A fitted model's guesses for materials that may not exist (not first-principles results).

When rock-salt MgO(100) on a cubic LaAlO<sub>3</sub>(110) substrate is calculated with ML-r2SCAN+rVV10 with HSE06 band edges, the valence offset (film less substrate) is 0.97 eV.
We ran ML-r2SCAN+rVV10 with HSE06 band edges on rhombohedral Fe<sub>2</sub>O<sub>3</sub>(01-12) on a pyroxene-type BiGaO<sub>3</sub>(001) substrate and found that its valence offset (film less substrate) is -0.16 eV.
When F-43m InP(110) on I-43d Bi4Si3O12(100) is calculated with ML-r2SCAN+rVV10 with HSE06 band edges, the valence offset (film less substrate) is 1.90 eV.
We ran ML-r2SCAN+rVV10 with HSE06 band edges on orthorhombic Bi<sub>2</sub>TeO<sub>6</sub>(010) on a tetragonal Cu<sub>2</sub>CdSnS<sub>4</sub>(001) substrate and found that its valence offset (film less substrate) is -1.97 eV.
When palmierite-type Ba<sub>3</sub>P<sub>2</sub>O<sub>8</sub>(0001) on a rhombohedral LaCuO<sub>2</sub>(01-12) substrate is calculated with ML-r2SCAN+rVV10 with HSE06 band edges, the valence offset (film less substrate) is -1.53 eV.
When c-BN(110) on an orthorhombic CaTiO<sub>3</sub>(010) substrate is calculated with ML-r2SCAN+rVV10 with HSE06 band edges, the valence offset (film less substrate) is 1.16 eV.
We ran ML-r2SCAN+rVV10 with HSE06 band edges on P-4m2 InGaP2(100) [zincblende (110)] on C2/m Ga2O3(100) and found that its valence offset (film less substrate) is 2.65 eV.
When trigonal GaPO<sub>4</sub>(0001) on an orthorhombic SnS(100) substrate is calculated with ML-r2SCAN+rVV10 with HSE06 band edges, the valence offset (film less substrate) is -3.45 eV.
We ran ML-r2SCAN+rVV10 with HSE06 band edges on P-1 CaGe2O5(10-1) on R-3m Ge4As2Te7(0001) and found that its valence offset (film less substrate) is -3.10 eV.
We ran ML-r2SCAN+rVV10 with HSE06 band edges on a BaNiO3 (10-10)/MgGeAs2 (100) junction and found that its valence offset (film less substrate) is -2.22 eV.
We ran ML-r2SCAN+rVV10 with HSE06 band edges on P2/c MgWO4(110) on Pmc21 AlGaN2(110) [wurtzite (10-10)], fit 2 and found that its valence offset (film less substrate) is -2.02 eV.
We ran ML-r2SCAN+rVV10 with HSE06 band edges on P42/nmc HfO2(001) on P4/nmm SrTiN2(001), fit 2 and found that its valence offset (film less substrate) is -4.45 eV.
When Fdd2 PtF4(110) on F-43m InAs(110), fit 2 is calculated with ML-r2SCAN+rVV10 with HSE06 band edges, the valence offset (film less substrate) is -1.62 eV.
When rhombohedral KDyS<sub>2</sub>(0001) on a tetragonal CuInS<sub>2</sub>(110) substrate, fit 2 is calculated with ML-r2SCAN+rVV10 with HSE06 band edges (remark: 4f levels left out), the valence offset (film less substrate) is 1.04 eV.
We ran ML-r2SCAN+rVV10 with HSE06 band edges on tetragonal SrTiN<sub>2</sub>(001) on an orthorhombic NiFe<sub>2</sub>O<sub>4</sub>(011) [spinel (111)] substrate, fit 3 and found that its valence offset (film less substrate) is 1.14 eV.
We ran ML-r2SCAN+rVV10 with HSE06 band edges on F-43m AlP(110) on P42/mnm ZnF2(100) and found that its valence offset (film less substrate) is 4.24 eV.